Estimates from a network trained on simulations for materials that may not exist (not first-principles results)

- InAs/Ga<sub>0.5</sub>In<sub>0.5</sub>As grown on InP(001): ML-HSE06+SOC (remark: this method failed a lab check) E<sub>c</sub>(In<sub>0.5</sub>Ga<sub>0.5</sub>As) - E<sub>c</sub>(InAs) 0.2 eV
- BeZn<sub>3</sub>Se<sub>4</sub> in No. 115, V<sub>Be</sub>: ML-HSE06 hybrid DFT (remark: further charges may be stable) (0/1-) level relative to the valence band maximum 0.6 eV
- ScAlTe<sub>3</sub> in No. 9, (010)-oriented surface: ML-r2SCAN meta-GGA E<sub>ads</sub> of CO (r2SCAN) -0.8 eV
- Sb<sub>13</sub>H<sub>9</sub>BrO<sub>3</sub> in No. 2: ML-HSE06 hybrid DFT estimated energy gap 0.8 eV
- Rb<sub>24</sub>MgPb<sub>7</sub>I<sub>40</sub> in No. 119: ML-HSEsol estimated energy gap 3.3 eV
- (SiO<sub>2</sub>)<sub>0.913</sub>(Ga<sub>2</sub>O<sub>3</sub>)<sub>0.065</sub>(Nb<sub>2</sub>O<sub>5</sub>)<sub>0.022</sub> glass: ML-r2SCAN meta-GGA (remark: a learned potential made the glass) ε<sub>s</sub> 4.4
- La2CoO5 in Pnma: ML-r2SCAN+U estimated energy gap 0.3 eV
- β-Ga<sub>1.75</sub>In<sub>0.25</sub>O<sub>3</sub>/β-Ga<sub>1.25</sub>Al<sub>0.75</sub>O<sub>3</sub> grown on β-Al<sub>0.5</sub>In<sub>0.25</sub>Ga<sub>1.25</sub>O<sub>3</sub>(−201): an ML model of a dielectric-dependent hybrid+SOC (remark: this method failed a lab check) E<sub>v</sub>(β-In<sub>0.25</sub>Ga<sub>1.75</sub>O<sub>3</sub>) - E<sub>v</sub>(β-Al<sub>0.75</sub>Ga<sub>1.25</sub>O<sub>3</sub>) 0.2 eV
- Sc<sub>2</sub>MoO<sub>5</sub> in No. 14, (010)-oriented surface: ML-r2SCAN meta-GGA surface energy 1.3 J m⁻²
- Al₆Pt₄Sm(213̄1) surface in P6̄m2: ML-r2SCAN meta-GGA E<sub>vac</sub> − E<sub>F</sub> 4.2 eV
- NaAuHfO3 in C2/m, O migration by the vacancy mechanism, charge: -2, path: the easiest: ML-r2SCAN on a learned potential's paths migration barrier 1.1 eV
- Si<sub>0.57</sub>Y<sub>0.36</sub>Ti<sub>0.07</sub>O<sub>0.948</sub>N<sub>0.581</sub> glass: ML-r2SCAN meta-GGA (remark: a learned potential made the glass) energy of formation per atom -2.5 eV/atom
- Cs<sub>2</sub>CdMnCl<sub>6</sub> in No. 225, (110)-oriented surface: ML-r2SCAN+rVV10 surface energy 0.4 J m⁻²
- Li<sub>2</sub>SrSiSe<sub>4</sub> in No. 121: ML-HSEsol estimated energy gap 2.8 eV
- K<sub>2</sub>Cu<sub>2</sub>PaTe<sub>4</sub> in No. 12, Ho<sub>Pa</sub>: ML-r2SCAN+rVV10 with HSE06 band edges (remark: further charges may be stable; 4f levels left out) (1+/0) level relative to the valence band maximum 0.2 eV
- PbTiO3/AgNbO3 on Ba0.5Sr0.5Sn0.25Ge0.75O3(001): an ML model of a dielectric-dependent hybrid+SOC (remark: this method failed a lab check) E<sub>v</sub>(PbTiO<sub>3</sub>) - E<sub>v</sub>(AgNbO<sub>3</sub>) 0.3 eV
- Ti<sub>3</sub>PtN in No. 74, (110)-oriented surface: ML-r2SCAN meta-GGA E<sub>vac</sub> − E<sub>F</sub> 3.3 eV
- Fe3Ba on amorphous HfO2: ML-r2SCAN meta-GGA (remark: a learned potential made the glass) unrelaxed work of separation 2.0 J m⁻²
- Zr<sub>7</sub>B<sub>8</sub>N<sub>3</sub> in No. 160: ML-r2SCAN+rVV10 plasma energy 3.7 eV
- monolayer ZrSe3 on NbSe2: ML-r2SCAN+rVV10 with HSE06 band edges (remark: this method failed a lab check) Φ<sub>Bn</sub> 1.0 eV
- film of cubic CaS(100) on orthorhombic MgTe<sub>2</sub>O<sub>5</sub>(010): ML-r2SCAN+rVV10 with HSE06 band edges E<sub>v</sub>(CaS) - E<sub>v</sub>(MgTe<sub>2</sub>O<sub>5</sub>) 0.6 eV
- amorphous SiO<sub>2</sub>/HfO<sub>2</sub> stack with an oxide layer whose cations are 50% calcium and 50% zirconium at a combined areal density of 10.9×10¹⁴ cm⁻²: ML-r2SCAN meta-GGA (remark: a learned potential made the glass; this method failed a lab check; the HfO2 is largely crystalline) ΔV<sub>th</sub> -0.49 V
- Cc Cu2SiS3(010) on P63/mmc NiSb(10-10): ML-r2SCAN+rVV10 (remark: this method failed a lab check) separation work 0.6 J m⁻²
- SrSnF<sub>6</sub> in No. 148, F<sub>i</sub>: ML-HSE06 hybrid DFT (remark: further charges may be stable) (1+/0) level relative to the valence band maximum 1.0 eV